Calculated results with some random noise added

| Compound | Case | Theory | Remark | Transition level above valence band (-1/-2) [eV] |
|---|---|---|---|---|
| m-HfO2 | Lu–F complex (Lu_Hf–F_O) | approximate HSE | at or just beyond a band edge in HSE06 | 5.93 |